Estimates, from a fitted model

Each compound, then its ML-estimated lattice parameter a [Å]
P-62m PdLaGe 5.632
P42/mnm CuGa1.32Al1.68 6.72
Pm-3m ScSiIr3 5.074
R-3m LiCo0.54Al0.46O2 2.944
Fm-3m Y0.1Pd0.9 7.88
I4/m Sr2PdTiO6 5.398
P-6m2 Sn4Rh6Sm 7.29
I4/mmm CaNi0.026P2Co1.974 3.801
P4/nmm SnTlZnF 4.187
Pm-3n Nb3Rh0.54Au0.46 5.273
P-3m1 CdH2Se2 4.789
P-31m MnIr2O6 4.753
R-3 ReAg6Se12 10.01
I4/mmm Pd7Dy4Ge5 7.92
P-62m RhGaY 6.91
I4_1/a PbMo0.98W0.02O4 5.443
Fm-3m Ca0.26Y0.36F2.74 8.04
P4/mmm InSiNiRh2 3.932
R-3m Sn2NiCo2Te2 5.715
Fd-3m Sc2HgS4 10.70
Fd-3m Hf0.55Zr0.45Fe2 7.13
Fm-3m NaGdO1.69Se0.31 4.806
P4/nmm AlBrO 3.876
R-3m DyCsSe2 4.237
P4_3 LaH3CSeO7 7.56
Fm-3m SnTe2Pb0.96In0.04 6.44
P6_3/mmc HgLiAs 5.172
I-43m Si2Ge3P6Rh3 8.04
phosphorus mononitride (Fm-3m) 4.293
P6_3mc AlBa3K3As4 10.51
P6_3/mmc SnCuEu 4.555
Fm-3m Te0.8Rh0.2 7.76